Zr2TlBi (No. 194), (20-21) surface
functional: ML-r²SCAN
surface energy γ: 1.0 J m-2

amorphous Si58Al35Y7 oxide
functional: an ML model of a learned potential
dens.: 2.6 g/cm^3

amorphous BiGaSnOx (Bi:Ga:Sn = 59:38:3)
functional: ML-r2SCAN+rVV10
remark: a learned potential made the glass
dens.: 7.4 g/cm^3

ScAl3Si2 (P6/mmm)
functional: ML-r²SCAN
predicted energy gap: 0.0 eV

BiOI monolayer on an AuAl2(111) electrode
functional: ML-r2SCAN+rVV10 with HSE06 band edges
remark: this method failed a lab check
n-type Schottky barrier height: -0.6 eV

NbRu3C (No. 221), (111) surface
functional: ML-GGA-PBEsol
electron work function: 5.2 eV

Ti5Si4(100)/rhombohedral InSe(0001) junction
functional: ML-r2SCAN+rVV10
remark: this method failed a lab check
interface separation energy: 1.5 J m-2

CuCoVO6 (No. 4)
functional: ML-r²SCAN
average LTC at room temperature excluding isotope scattering, from r2SCAN Boltzmann transport calculations: 9 W/(m K)

TiW deposited on amorphous HfSiO4
functional: ML-r²SCAN
remark: a learned potential made the glass
unrelaxed work of adhesion: 2.7 J m-2

CdY2Te4 (No. 62)
functional: ML-r2SCAN+rVV10
average LTC at room temperature excluding isotope scattering, from r2SCAN Boltzmann transport calculations: 1.7 W/(m K)

Be2PtSe2S (No. 115), temperature: 300
functional: ML-r²SCAN
average LTC at room temperature excluding isotope scattering, from r2SCAN Boltzmann transport calculations: 31 W/(m K)

Al3B4W2 (No. 12), (31-1) surface
functional: ML-r²SCAN
DFT-r2SCAN CO adsorption energy: -1.8 eV